Estimated by a model fitted to DFT

Formula; Space group; System; Functional; Remark; Result
wurtzite GaN; P63mc; Hf substituting for Ga in the first coordination shell of C occupying one N site; ML-estimated HSE06; shallow levels aren't counted; charge transition level (+1/0) below the conduction band minimum 2.88 eV
diamond-cubic Ge; -; empty Ge lattice site next to Te occupying one Ge site; surrogate HSE06; shallow levels aren't counted; +1/0 transition level relative to the CBM (downward) 0.73 eV
beta-Ga2O3; C2/m; interstitial Co and an interstitial F atom on neighbouring sites; ML-predicted HSE06; shallow levels aren't counted; depth of the +2/+1 level below the CBM 3.57 eV
cubic Sc2O3; Ia-3; Lu on Sc's site next to interstitial Sc; ML-HSE06; shallow levels aren't counted; energy of the 0/-1 transition below the conduction band bottom 0.24 eV
quartz-type GeO2; -; single Co interstitial adjacent to the Ge interstitial; ML-HSE06; shallow levels aren't counted; transition level below conduction band (+3/+1) 2.67 eV
α-quartz SiO2; P3221; N_O substitution beside Al replacing a Si atom; surrogate HSE06; shallow levels aren't counted; 0/-1 level below the conduction band minimum 4.75 eV
wurtzite AlN; P63mc; Be at a site normally held by Al immediately neighbouring a single Re atom replacing Al; surrogate HSE06; shallow levels aren't counted; transition level below conduction band (+2/+1) 4.76 eV